Estimated by a model fitted to DFT

At the ML-predicted r2SCAN+rVV10 level, Pnma Ni2Ge(001) on P3121 AlPO4(10-10) (remark: this method failed a lab check: work of separation) shows an interfacial work of separation of 0.77 J m⁻².
According to ML-predicted r2SCAN+rVV10, tetragonal Co2B(110) on a cubic Pd(111) substrate has an interfacial work of separation of 4.19 J m⁻².
At the ML-predicted r2SCAN+rVV10 level, hexagonal Tm(0001) on a cubic ThN(100) substrate shows an interfacial work of separation of 2.28 J m⁻².
According to ML-predicted r2SCAN+rVV10, P4/mmm CuAu(001) on Im-3m Ta(110) has an interfacial work of separation of 4.06 J m⁻².
According to ML-predicted r2SCAN+rVV10, hexagonal Hf3Al3C5(0001) on a trigonal ZrS2(0001) substrate (remark: this method failed a lab check: work of separation) has an interfacial work of separation of 1.85 J m⁻².
At the ML-predicted r2SCAN+rVV10 level, cubic SrMg(100) on a hexagonal Pt2B(0001) substrate shows an interfacial work of separation of 3.13 J m⁻².
According to ML-predicted r2SCAN+rVV10, orthorhombic Ru5Si3(010) on an orthorhombic KCuO2(110) substrate (remark: this method failed a lab check: work of separation) has an interfacial work of separation of 1.42 J m⁻².
According to ML-predicted r2SCAN+rVV10, cubic TbMg(100) on a cubic HfRu(100) substrate has an interfacial work of separation of 3.85 J m⁻².
According to ML-predicted r2SCAN+rVV10, cubic ScAl3(110) on a hexagonal TiSe(10-10) substrate has an interfacial work of separation of 1.46 J m⁻².
According to ML-predicted r2SCAN+rVV10, tetragonal HfSiO4(100) on a tetragonal Ba2ZnN2(110) substrate has an interfacial work of separation of 0.73 J m⁻².
At the ML-predicted r2SCAN+rVV10 level, hexagonal YSi2(10-11) on a tetragonal Y2BiO2(001) substrate shows an interfacial work of separation of 1.9 J m⁻².
At the ML-predicted r2SCAN+rVV10 level, hexagonal Nb2GaC(10-10) on a tetragonal Mo5Si3(110) substrate shows an interfacial work of separation of 2.87 J m⁻².